Machine-learning estimates, not calculations

- W(110) on top of C49-type TiSi2(010): ML-estimated r2SCAN+rVV10 (remark: this method has passed no lab check, and failed one on pairs that react) work of separation W_sep 5.2 J m-2
- cubic Co2FeAl(111)/cubic HoRh(110): ML-estimated r2SCAN+rVV10 work of separation W_sep 3.7 J m-2